{"compound": "Sc₄RhGeC₂", "space_group": "P6̄m2, #187", "method": "ML-r²SCAN", "elastic constant (C13) [GPa]": 65}
{"compound": "Y-Mg-Cu-Sn compound Y₃Mg₃CuSn₂", "space_group": "R3m, #160", "method": "ML-r²SCAN", "interband ε2 (1 eV)": 26.1}
{"compound": "CaGaSbO", "space_group": "I4/m, #87", "method": "ML-r²SCAN", "highest phonon frequency [cm-1]": 598}
{"compound": "Li-Ca-Sn compound Li₅Ca₇Sn₁₁", "space_group": "Cmcm, #63", "method": "ML-r²SCAN", "universal anisotropy index": 0.219}
{"compound": "magnesium tin oxide Mg₆SnO₈", "space_group": "Fm3̄m, #225", "system": "at 300 K", "method": "ML-r²SCAN", "isochoric heat capacity [MJ/(m³ K)]": 2.99}
{"compound": "Nb7Cr", "space_group": "P63/mmc", "method": "ML-r²SCAN", "resistivity times mean free path along best axis [×10⁻¹⁶ Ω m²]": 7.8}
{"compound": "Zn₂N₂S₆", "space_group": "R3̄, #148", "method": "ML-r²SCAN+rVV10 and r²SCAN", "hole polaron mass [m_e]": 1.56}
{"compound": "SrWTeO5F2", "space_group": "P21/c", "system": "at 300 K", "method": "ML-r²SCAN", "median lifetime (heat carriers) [ps]": 4.3}
{"compound": "AgNiGaSnO₅", "space_group": "Pmn2₁, #31", "method": "ML-r²SCAN+U", "volume [Å³/atom]": 12.1}
{"compound": "Nb-In-Pt compound Nb₂InPt₈", "space_group": "P6₃/mmc, #194", "method": "ML-r²SCAN", "states at Fermi level [per eV per atom]": 0.454}
{"compound": "Ag₂MgSiTeS₃", "space_group": "Cm, #8", "method": "ML-r²SCAN", "largest clamped film e31f [C/m²]": 0.331}
{"compound": "Fe-Au compound FeAu₆", "space_group": "C2/m, #12", "method": "ML-r²SCAN", "hydrostatic bulk modulus [GPa]": 147}
{"compound": "Mn-Cu-Au compound MnCu₄Au₅", "space_group": "P4/mmm, #123", "method": "ML-r²SCAN", "permittivity at 633 nm (ε1)": -10.0}
{"compound": "Hf-Au-Ir compound Hf₂Au₃Ir₉", "space_group": "C2/c, #15", "method": "ML-r²SCAN", "lowest plasma frequency [eV]": 2.21}
{"compound": "TmAuAl", "space_group": "Pnma", "method": "ML-r²SCAN", "plasmonic quality −ε1/ε2 at 633 nm": 0.25}
{"compound": "strontium manganese oxide Sr₄Mn₃O₁₀", "space_group": "Cmce, #64", "method": "ML-r²SCAN+U and HSE06", "strongest infrared line's intensity [km/mol]": 2301}